Machine-learning estimates, not calculations

monoclinic CuAl(001)/cubic TmMg(100) / ML-predicted r²SCAN+rVV10 / interface separation energy: 3.21 J/m2
Bi(0001) coating on NaTaO<sub>3</sub>(010) / ML-predicted r²SCAN+rVV10 (remark: this method failed a lab check: a work of adhesion's change between two substrates) / work of interfacial separation per unit area: 0.33 J/m2
cubic PbSe(111)/orthorhombic MgB<sub>4</sub>(100) / ML-predicted r²SCAN+rVV10 / interface separation energy: 0.85 J/m2
rhombohedral NaTmS<sub>2</sub>(0001)/hexagonal TlInS<sub>2</sub>(0001) / ML-predicted r²SCAN+rVV10 / interface separation energy: 0.93 J/m2
rhombohedral Bi<sub>2</sub>Te<sub>2</sub>S(0001)/hexagonal GaS(0001) / ML-predicted r²SCAN+rVV10 / interface separation energy: 0.2 J/m2
fcc Ni(100)/fcc Al(100) / ML-predicted r²SCAN+rVV10 / interface separation energy: 4.76 J/m2
hexagonal MgB<sub>2</sub>(10-11)/rhombohedral LiPb(11-20) / ML-predicted r²SCAN+rVV10 / interface separation energy: 1.3 J/m2
cubic TaC(100)/cubic TbHg(111) / ML-predicted r²SCAN+rVV10 / interface separation energy: 2.21 J/m2
hexagonal Cr<sub>2</sub>AlC(0001)/cubic KNiF<sub>3</sub>(100) / ML-predicted r²SCAN+rVV10 (remark: this method failed a lab check: work of separation) / interface separation energy: 1.01 J/m2
cubic SrPd<sub>2</sub>(111)/α-SnWO<sub>4</sub>(010) / ML-predicted r²SCAN+rVV10 (remark: this method failed a lab check: work of separation) / interface separation energy: 2.56 J/m2
hexagonal Ta<sub>4</sub>AlC<sub>3</sub>(0001)/cubic LuMg(111) / ML-predicted r²SCAN+rVV10 / interface separation energy: 3.26 J/m2
orthorhombic Y<sub>3</sub>Ge<sub>5</sub>(001)/β-Mo<sub>2</sub>N(001) / ML-predicted r²SCAN+rVV10 / interface separation energy: 3.74 J/m2
orthorhombic MoO<sub>3</sub>(100)/tetragonal LaOF(100) / ML-predicted r²SCAN+rVV10 / interface separation energy: 0.47 J/m2
tetragonal CuAu(001)/CsCl-type YbIn(100) / ML-predicted r²SCAN+rVV10 / interface separation energy: 2.79 J/m2
Cu<sub>3</sub>Au(111) coating on Y-terminated YB<sub>2</sub>(0001) / ML-predicted r²SCAN+rVV10 (remark: this method has passed no lab check, and failed one on pairs that react) / work of interfacial separation per unit area: 2.93 J/m2
Pmmn CuTe(001) on I23 Bi12GeO20(110) / ML-predicted r²SCAN+rVV10 (remark: this method failed a lab check: work of separation) / interface separation energy: 0.23 J/m2
CsCl-type TbZn(110)/fcc Co(110) / ML-predicted r²SCAN+rVV10 / interface separation energy: 3.69 J/m2
cubic YPt<sub>3</sub>(100)/β-YSF(0001) / ML-predicted r²SCAN+rVV10 (remark: this method failed a lab check: work of separation) / interface separation energy: 1.36 J/m2
tetragonal Ta<sub>2</sub>Si(112)/hexagonal Zr(0001) / ML-predicted r²SCAN+rVV10 / interface separation energy: 4.31 J/m2
cubic TaC(100)/matlockite-type PbBrF(001) / ML-predicted r²SCAN+rVV10 (remark: this method failed a lab check: work of separation) / interface separation energy: 0.52 J/m2
hexagonal LiPd(0001)/hexagonal Ru<sub>7</sub>B<sub>3</sub>(0001) / ML-predicted r²SCAN+rVV10 / interface separation energy: 3.33 J/m2
V(110) coating on Sr<sub>2</sub>TiO<sub>4</sub>(001) / ML-predicted r²SCAN+rVV10 (remark: this method failed a lab check: a work of adhesion's change between two substrates) / work of interfacial separation per unit area: 1.59 J/m2
trigonal SrZn<sub>2</sub>P<sub>2</sub>(0001)/cubic BeSe(111)A / ML-predicted r²SCAN+rVV10 / interface separation energy: 0.74 J/m2
cubic CdTe(100)/orthorhombic Rb<sub>2</sub>P<sub>3</sub>(001) / ML-predicted r²SCAN+rVV10 / interface separation energy: 0.48 J/m2